Calculated results with some random noise added

wurtzite GaN in P63mc, nearest-neighbor pair of an extra, interstitial Li atom and Ca substituting for Ga; approximate HSE06; binding energy for all-neutral constituents: 2.65 eV